* Zn2(SeO4)(PoO3) in P-1: ML-r²SCAN ε(0) 12.8
* K4Hf2Nb2O11 in Pnma: ML-HSE06 estimated band gap Eg 3.95 eV
* GeO2 in Pbcn, Al on Ge's site: ML-DD-RSH-CAM (remark: further charges may be stable) acceptor ionization energy (-/0) 1.82 eV
* Zn0.3125Cd0.6875S/Ge heterojunction, strained to GaAs0.5Sb0.5 (110): ML-HSE06 + spin-orbit coupling (remark: this method failed a lab check) conduction band offset (Ge relative to Zn0.3125Cd0.6875S) -0.09 eV
* C10H4Cl6O2 in C2/c: ML-r²SCAN+rVV10 electron effective mass 4.3 m0
* Mg3BaO4 in Cm: ML-r²SCAN, with HSE06's ε∞ ε(0) 10.6
* Y12Gd6Sn in Im-3: ML-r²SCAN bulk modulus B0 37.3 GPa
* La2PdHfO5 in Cmc21: ML-r²SCAN ΔHf -3.14 eV per atom
* TlTi on amorphous SiO2: ML-r²SCAN (remark: a learned potential made the glass) work of adhesion Wad for rigid separation 0.26 J m-2
* SrF2 (111) (fluorite type) with a Cu3Au (111) overlayer: ML-r²SCAN+rVV10 (remark: this method failed a lab check) interface separation energy 0.46 J m-2
* Sc2S3 in C2/m, Gd on Sc's site, in the growth that favours it most: ML-r²SCAN with HSE06 band edges (remark: further charges may be stable) E_form (EF at midgap) 0.15 eV
* Y3BiO3 in P4_2/mnm, (100) slab: ML-r²SCAN VBM depth below vacuum 2.70 eV
* amorphous GeAsTe (atomic ratio Ge:As:Te = 31:52:17): ML-r²SCAN with HSE06's shift (remark: a learned potential made the glass; this method failed a lab check) estimated Eg (Tauc) 0.50 eV
* PrNd2Gd9O18 in P2_1/m: ML-r²SCAN, quasi-harmonic to first order r²SCAN orientation-averaged coefficient of linear thermal expansion at room temperature 7.8 10⁻⁶/K
* Mn3Co7NiGe5B5 in P3m1, (10-11) surface: ML-r²SCAN electron work function 4.65 eV
* Mg2GaPN4 in I-4, at 300 K: ML-r²SCAN isotope-pure lattice thermal conductivity (LTC) 53 W/(m·K)